Estimates from a network trained on simulations for known or invented materials (not simulated directly):

formula & symmetry & case & method & remark & result \\
\hline
a-Si$_{40}$Se$_{49}$S$_{11}$ (at.%) & - & - & ML-r2SCAN with HSE06's shift & a learned potential made the glass; this method failed a lab check & predicted optical band gap (Tauc) 2.4 eV \\
Sr$_3$MnSnO$_7$ (100) & I4mm, No. 107 & - & ML-r2SCAN meta-GGA & - & surface energy γ 1.1 J m⁻² \\
Sc$_2$BAs & Cmcm, No. 63 & - & ML-r2SCAN meta-GGA & - & bare plasma frequency ω$_{pl}$ 2.7 eV \\
Sr$_3$MnRu$_2$O$_9$ & P-3m1, No. 164 & - & ML-r2SCAN+U & - & shear modulus G 84 GPa \\
Mn$_3$SnO$_4$ & P2$_1$/c, No. 14 & - & ML-r2SCAN meta-GGA & - & shear modulus G 29 GPa \\
Zn$_2$TeSe & I-42d, No. 122 & Li-on-Zn substitution (Li$_{\mathrm{Zn}}$) & ML-HSE06 hybrid DFT & further charges may be stable & (0/-1) thermodynamic transition level above the valence band edge 0.1 eV \\
BaCa$_2$YAu$_4$ & R-3m, No. 166 & - & ML-r2SCAN meta-GGA & - & enthalpy of formation -0.8 eV per atom \\
ThAl2 & P63/mmc & (10-10) surface & ML-r2SCAN+rVV10 & - & work function Φ 3.3 eV \\
IrAgGa$_4$ (221) & Cmmm, No. 65 & - & ML-r2SCAN meta-GGA & - & work function Φ 4.4 eV \\
Ag8Sn4Te5S7 & Imm2 & - & ML-DFT (PBEsol) & - & predicted electronic band gap 0.0 eV \\
Ba2DyCu2GaO7 & Ima2 & - & ML-r2SCAN meta-GGA & - & enthalpy of formation -2.3 eV per atom \\
LaMg$_2$ScO$_5$ & P2$_1$/c, No. 14 & at 300 K & ML-r2SCAN meta-GGA & - & lattice thermal conductivity κ$_l$ in the absence of isotopic disorder 3.1 W/m-K \\
BaZrN$_2$ & P4/nmm, No. 129 & Rb-on-Ba substitution (Rb$_{\mathrm{Ba}}$) & ML-HSE06 hybrid DFT & further charges may be stable & (0/-1) thermodynamic transition level above the valence band edge 0.0 eV \\
Zn$_2$V$_2$O$_7$ & C2/c, No. 15 & - & ML-r2SCAN, quasi-harmonic to first order & - & average linear CTE at 300 K (r2SCAN) 2 ppm/°C \\
rhombohedral RbLuO$_2$(10-11) with an AlB2-type YSi$_2$(10-11) overlayer & - & - & ML-r2SCAN+rVV10 & this method failed a lab check & work of separation 0.7 J m⁻² \\
WV & Cmmm, No. 65 & V/W site exchange, charge: 0 & ML-r2SCAN meta-GGA & - & site-exchange energy for two neighboring atoms 0.0 eV \\
C$_{49}$-TiSi$_2$ deposited on AlAs(110) & - & - & ML-r2SCAN meta-GGA & - & interface energy E$_{int}$ 1.2 J m⁻² \\
LaDy$_2$BiThO$_4$U & P4mm, No. 99 & - & ML-HSE06 hybrid DFT & 4f levels left out & predicted electronic band gap 0.0 eV \\
a-Al$_{0.54}$Hf$_{0.39}$Si$_{0.07}$O$_{1.413}$N$_{0.211}$ & - & - & ML-r2SCAN with HSE06's shift & a learned potential made the glass; this method failed a lab check & predicted optical band gap (Tauc) 4.8 eV \\
a-Ge$_{50}$As$_{21}$Se$_{29}$ (at.%) & - & - & ML-r2SCAN+rVV10 & a learned potential made the glass & mass density (ρ) 4.9 g/cm3 \\
Hf$_2$Ti$_3$GeO$_{12}$ & P-1, No. 2 & - & ML-HSE06 hybrid DFT & - & electronic contribution to the dielectric constant 4.9 \\
BiSbTe3 & P2/m & interstitial Pd & an ML model of the study of a defect (r2SCAN+rVV10, against HSE06's band edges) & further charges may be stable & defect formation energy at mid-gap under the most favorable growth conditions 1.0 eV \\
a-(SnO$_2$)$_{0.67}$(SiO$_2$)$_{0.17}$(WO$_3$)$_{0.16}$ & - & - & ML-r2SCAN with HSE06's shift & a learned potential made the glass; this method failed a lab check & predicted optical band gap (Tauc) 3.4 eV \\
LaSc2N3 & Pna21 & (010) surface & ML-r2SCAN meta-GGA & - & surface energy γ 1.2 J m⁻² \\